Estimates for ideal, clean interfaces

- HfC(100) [Fm3̄m]/CoGe(001) [C2/m] junction: surrogate r²SCAN+rVV10 work of separation (WoS) 2.74 J m⁻²
- P21/m TaS3(10-1) on P2/c ScTaO4(010): surrogate r²SCAN+rVV10 (remark: this method failed a lab check: work of separation) work of separation (WoS) 0.28 J m⁻²
- CuAlO₂(101̄0) [P6₃/mmc]/PbTiO₃(100) [Pm3̄m] junction: surrogate r²SCAN+rVV10 work of separation (WoS) 0.99 J m⁻²
- Fm-3m SrO(100) on P2/c InTaO4(110): surrogate r²SCAN+rVV10 work of separation (WoS) 1 J m⁻²
- Ag₂GeO₃(001) [P2₁2₁2₁]/GaBO₃(101̄4) [R3̄c] junction: surrogate r²SCAN+rVV10 work of separation (WoS) 1.24 J m⁻²
- CoPt(100) [P4/mmm]/MoC(101̄0) [P6̄m2] junction: surrogate r²SCAN+rVV10 work of separation (WoS) 4.33 J m⁻²
- I4/mmm TiGa3(001) on P4/mbm Nb3Si2(111): surrogate r²SCAN+rVV10 work of separation (WoS) 3.41 J m⁻²
- R-3m Bi(01-12) on Im-3 IrSb3(110): surrogate r²SCAN+rVV10 (remark: this method failed a lab check: work of separation) work of separation (WoS) 1.12 J m⁻²
- Fm-3m CoSi2(111) on Fm-3m Au(110): surrogate r²SCAN+rVV10 work of separation (WoS) 2.45 J m⁻²
- TiAl₃(112) [I4/mmm]/ZrB₁₂(100) [Fm3̄m] junction: surrogate r²SCAN+rVV10 work of separation (WoS) 3.84 J m⁻²
- MgCu₂(111) [Fd3̄m]/In(101) [I4/mmm] junction: surrogate r²SCAN+rVV10 work of separation (WoS) 2.03 J m⁻²
- K₂PtS₂(001) [Immm]/Li₂S(111) [Fm3̄m] junction: surrogate r²SCAN+rVV10 work of separation (WoS) 0.43 J m⁻²